Surrogate-model predictions

| Compound | Method | Separation work [J/m^2] |
|---|---|---|
| film of cubic YH2 (111) on cubic Nb3Ge (111) | ML-predicted r²SCAN+rVV10 | 2.3 |